Approximate values from a learned model for known or invented materials (not first-principles results).

[ML-HSE06 hybrid DFT] CaBi₂ZrS₆ (111) surface in P2₁/c, from the bulk band edges: E_vac − E_VBM = 6.13 eV
[ML-r2SCAN meta-GGA] SrGe(PO₄)₂ (100) surface in C2/m, from the bulk band edges: E_vac − E_VBM = 9.55 eV
[ML-HSE06 hybrid DFT] CaMgSiO₄ (102) surface in Pnma, from the bulk band edges: E_vac − E_VBM = 7.16 eV
[ML-r2SCAN meta-GGA] ordered In₀.₅Ga₀.₅Sb (001) surface in P4̄m2, from the bulk band edges: E_vac − E_VBM = 4.43 eV
[ML-r2SCAN+rVV10] CH₄LaNaO₇P₂ (101̄) surface in P2₁/c, from the bulk band edges: E_vac − E_VBM = 6.93 eV
[ML-r2SCAN+rVV10] InPSe₃S (110) surface in P1, from the bulk band edges: E_vac − E_VBM = 6.26 eV
[ML-r2SCAN meta-GGA] BaTe2O6 in Cmcm, (150) surface, from the bulk band edges: E_vac − E_VBM = 6.32 eV
[ML-HSE06 hybrid DFT] Li₂Ni₂PdO₆ (311) surface in C2/m, from the bulk band edges: E_vac − E_VBM = 6.87 eV
[ML-HSE06 hybrid DFT] Na₂ZnSn (210) surface in P2₁, from the bulk band edges: E_vac − E_VBM = 3.40 eV
[ML-r2SCAN meta-GGA] BaLaON (101̄1) surface in R3m, from the bulk band edges: E_vac − E_VBM = 2.21 eV
[ML-r2SCAN+rVV10] Tl2Sb2TeSe2S in P-1, (001) surface, from the bulk band edges: E_vac − E_VBM = 4.51 eV
[ML-r2SCAN meta-GGA] Sr4Li(CN2)N3 in P21/c, (100) surface, from the bulk band edges: E_vac − E_VBM = 2.61 eV
[ML-r2SCAN+rVV10] Bi₂AlSe₂ICl₄ (010) surface in P1̄, from the bulk band edges: E_vac − E_VBM = 6.45 eV
[ML-r2SCAN+U] Ca₈PbCu₇F₃₂ (001) surface in Cmmm, from the bulk band edges: E_vac − E_VBM = 7.09 eV
[ML-HSE06 hybrid DFT] BaSr₂MgSn₂O₈ (101̄0) surface in P3̄m1, from the bulk band edges: E_vac − E_VBM = 5.59 eV
[ML-HSE06 hybrid DFT] Cs₂Ag₂UTe₄ (512̄) surface in C2/m, from the bulk band edges: E_vac − E_VBM = 4.48 eV
[ML-r2SCAN meta-GGA] Ba₈Te₄Se₃S (011̄2) surface in R3̄m, from the bulk band edges: E_vac − E_VBM = 4.42 eV
[ML-HSE06 hybrid DFT] MoSi₂O₇ (013) surface in I2₁2₁2₁, from the bulk band edges: E_vac − E_VBM = 9.85 eV
[ML-HSE06 hybrid DFT] RbCuCoO2 in P-421m, (201) surface, from the bulk band edges: E_vac − E_VBM = 4.28 eV
[ML-HSE06 hybrid DFT] Li2BaSnSe4 in I-42m, (001) surface, from the bulk band edges: E_vac − E_VBM = 5.55 eV
[ML-HSE06 hybrid DFT] Zr₂WN₄ (010) surface in Cm, from the bulk band edges: E_vac − E_VBM = 3.81 eV
[ML-HSE06 hybrid DFT] SnBrCl (111) surface in I4/mmm, from the bulk band edges: E_vac − E_VBM = 6.72 eV
[ML-r2SCAN+U] Sn₂O₃ (101) surface in Pnma, from the bulk band edges: E_vac − E_VBM = 5.17 eV
[ML-HSE06 hybrid DFT] K3Th(PO4)(P2O7) in P-1, (010) surface, from the bulk band edges: E_vac − E_VBM = 6.81 eV